Crystal	Space group	Functional	Net moment [μB/atom]
tetragonal vanadium lead sulfide V₅PbS₈	#111	ML-DFT-r2SCAN	0.001
monoclinic calcium aluminum hydride Ca₂AlH₇	#12	ML-DFT-r2SCAN	0.000
rhombohedral Ba₂SbI	#166	ML-HSEsol	0.000
tetragonal lanthanum calcium platinum oxide La₂CaPtO₆	#129	ML-DFT-r2SCAN	0.000
orthorhombic copper nickel manganese sulfide CuNiMnS₄	#74	ML-DFT-r2SCAN	0.330
tetragonal intermetallic Mn₃Pd₁₂Ba	#123	ML-DFT-r2SCAN	0.064
tetragonal intermetallic CoGa₈	#97	ML-DFT-r2SCAN	0.001
monoclinic La₆Sb₂O	#14	ML-DFT-r2SCAN	0.084
hexagonal lanthanum scandium nickel oxide La₁₁Sc₄Ni₈O₃₆	#189	ML-r2SCAN+U	0.050
triclinic Tl₁₁O₁₅N	#1	ML-DFT-HSE06	0.000
rhombohedral Sr₁₂Sn₄OS₁₅	#160	ML-DFT-r2SCAN	0.000
rhombohedral rubidium barium silver fluoride Rb₃Ba₂Ag₄F₁₈	#166	ML-DFT-r2SCAN	0.004
rhombohedral La₄Y₂Te₃S₂	#160	ML-r2SCAN+rVV10	0.000
MgGe	Cmcm	ML-DFT-r2SCAN	0.000
AgRu3O12	R3c	ML-DFT-r2SCAN	0.075
monoclinic bismuth indium niobium oxide Bi₂InNb₃O₁₂	#7	ML-r2SCAN+U	0.000
monoclinic Ba₂Ge₃O₈	#8	ML-DFT-r2SCAN	0.000
CsAtF2	R-3m	ML-r2SCAN+rVV10	0.000
monoclinic lanthanum tantalum telluride La₃Ta₄Te₁₆	#5	ML-DFT-r2SCAN	0.000
triclinic Ca₇As₁₀O₁₈Cl₈	#2	ML-r2SCAN+U+rVV10	0.000
HgCdBe3Se5	P21	ML-r2SCAN+rVV10	0.000
Cu4AgIn	P-1	ML-DFT-r2SCAN	0.000
orthorhombic strontium ruthenium yttrium nitride SrRuY₂N₄	#63	ML-DFT-r2SCAN	0.000
rhombohedral intermetallic BaCaRhGa	#160	ML-r2SCAN+rVV10	0.007